Estimates only: a machine-learned model predicted what each named method would give, and no value below is a calculation or measurement. Some random noise has been added.

Evaluating the pair binding energy (energy of the isolated neutral defects minus that of the neutral pair) for interstitial N in the first coordination shell of the Cl_i defect in Cu2O (Pn-3m) with ML-predicted HSE06 gives 2.91 eV.
The ML-predicted HSE06 pair dissociation energy (energy needed to split the neutral pair into isolated neutral defects) for a defect pair in GaP with the W_Ga substitutional defect next to Br at a site normally held by P is about -0.16 eV.
The ML-predicted HSE06 pair binding energy (energy of the isolated neutral defects minus that of the neutral pair) for the Pd-on-Ga substitution with F on the As sublattice as its nearest neighbour in GaAs is 1.0 eV.
For the defect-defect binding energy of a single P atom replacing Zr and a single Ru interstitial side by side in zircon, ZrSiO4 (remark: all defects neutral), ML-predicted HSE06 yields 4.2 eV.
Going by ML-predicted HSE06, the binding energy (neutral pair relative to its separate neutral parts, positive if bound) for Si at a site normally held by N directly beside substitutional In on the B site in cubic BN should be 0.85 eV.
With exchange and correlation described by ML-predicted HSE06, the neutral complex binding energy for a pair of adjacent defects in GaSb (F-43m) comprising C on the Sb sublattice and N at a site normally held by Sb is 0.0 eV.
At the ML-predicted HSE06 level, the pair dissociation energy (energy needed to split the neutral pair into isolated neutral defects) for the nearest-neighbour configuration of one P atom in place of a host Mo atom and Si on the Mo sublattice in monolayer MoTe2 is about 1.17 eV.
In ML-predicted HSE06, the binding energy (energy released when two neutral defects form a neutral pair) associated with a complex of the H_O substitutional defect and the Pd_i defect at nearest-neighbour separation in HfZrO4 (Pc) is 4.0 eV.
For the neutral-pair binding energy (positive when the pair is more stable than its separate neutral parts) for Ta occupying one Si site directly beside substitutional Zn on the Si site in β-Si3N4, the ML-predicted HSE06 value is 4.48 eV.
Note on As at a site normally held by N directly beside a single Pt interstitial in bulk hexagonal BN: pairing energy (isolated neutral defects minus neutral pair, positive if bound) with ML-predicted HSE06 is 1.5 eV.
Estimated neutral-state binding energy for α-Al2O3 containing substitutional C on the O site and the As_Al substitutional defect as nearest neighbours (ML-predicted HSE06): about 5.6 eV.
For one Nb atom in an interstitial position as a nearest neighbour of one Mo atom in an interstitial position in In0.5Ga0.5As, with In and Ga in alternate (001) planes (the real alloy is mostly random), the binding energy (cost of moving the two defects far apart, all species neutral) expected from ML-predicted HSE06 is 2.26 eV.
Our ML-predicted HSE06 estimate of the defect-defect binding energy for a single N atom replacing O next to a single O interstitial in Al2O3 (C2/m) (remark: all defects neutral) is 1.4 eV.
With the ML-predicted HSE06 functional, the neutral-pair binding energy (positive when the pair is more stable than its separate neutral parts) for a complex of S substituting for As and Au at an interstitial site at nearest-neighbour separation in zinc-blende AlAs works out to 1.09 eV.
With exchange and correlation described by ML-predicted HSE06, the binding energy (separated minus paired, all defects neutral) for Se substituting for O and an interstitial S atom on neighbouring sites in ZnO is -0.16 eV.
Density functional theory with ML-predicted HSE06 puts the defect-pair binding energy for an empty O lattice site and Ag substituting for Sn on neighbouring sites in SnO2 (remark: all defects neutral) at 3.62 eV.
